Machine-learning estimates, not calculations

estimated HSE06 predicts that O on C's site next to interstitial Cr in 3C-SiC (space group F-43m) has an E_bind (isolated defects minus complex) for O(C) (q = +2) + Cr(i) (q = +1) → (O(C)–Cr(i)) (q = +3) of -0.72 eV.